Rough figures, taken from calculations and perturbed at random

α-quartz SiO2, interstitial H atom adjacent to a single Mg atom replacing Si by approximate HSE06 → depth of the 0/-1 level below the CBM 5.38 eV
α-Al2O3 (R-3c), substitutional Ga on the Al site and La at a site normally held by Al on neighbouring sites by approximate HSE06 → +1/0 level, VBM-referenced 0.95 eV
monoclinic HfO2, tungsten on the hafnium site beside substitutional lutetium on the hafnium sublattice by approximate HSE06 → E(0/-1) − E_VBM 3.22 eV
wurtzite GaN, As at a N site next to a Si_Ga substitution by approximate HSE06 → complex binding energy, As_N(0) + Si_Ga(+1) → As_N–Si_Ga(+1) 0.29 eV
germanium, one B atom in place of a host Ge atom with one Si atom in place of a host Ge atom as its nearest neighbour by approximate HSE06 → binding energy in the neutral charge state -0.32 eV
hexagonal La2O3, aluminum on the lanthanum site by approximate HSE06 → thermodynamic 0/-1 level above the valence band 4.68 eV
monoclinic ZrO2, interstitial O atom and Nb on the Zr sublattice side by side by approximate HSE06 → binding energy associated with Nb_Zr(+1) + O_i(-2) → Nb_Zr–O_i(-1) 0.27 eV
silicon, Sb substituting for Si with N at an interstitial site as its nearest neighbour by approximate HSE06 → neutral complex dissociation energy 1.28 eV
wurtzite AlN (P63mc), complex of Ca replacing an Al atom and an Y atom occupying an Al site by approximate HSE06 → 0/-1 level, VBM-referenced 0.92 eV
beta-Ga2O3 (C2/m), S_O substitutional defect immediately neighbouring the Fe-on-Ga substitution by approximate HSE06 (remark: Fe_Ga–S_O(+4) may not be converged; S_O(+4) may not be converged; the host may rearrange around S_O(+4)) → complex binding energy, Fe_Ga(0) + S_O(+4) → Fe_Ga–S_O(+4) 0.22 eV
bixbyite In2O3, nearest-neighbor pair of a Si_In substitution and a Mo_In substitution by approximate HSE06 → +3/+2 transition level relative to the CBM (downward) 0.53 eV
4H-SiC, defect pair of vanadium substituting for Si and a missing C atom by approximate HSE06 → binding energy (positive if they attract) (Fermi level at the valence band's top) -0.08 eV
Hf0.5Zr0.5O2 in hafnia's polar orthorhombic form, with Hf and Zr in alternate (001) planes, interstitially diffusing W with charge +6 by approximate r2SCAN (remark: r2SCAN's barrier changed by -1.08 eV from the smaller supercell to the larger, so it may not be converged in the cell's size; In r2SCAN a form with the displaced host atom further from the guest, or the host further rearranged, lies up to 0.8 eV below the lowest compact form; The r2SCAN search in 96 sites also met a path whose top is at only about 2.0 eV) → activation energy for migration (along [0 0 1]) 2.5 eV
BN (F-43m), complex of magnesium on the boron site and a magnesium atom occupying a boron site by approximate HSE06 → (0/-1) level measured from the valence band maximum 1.11 eV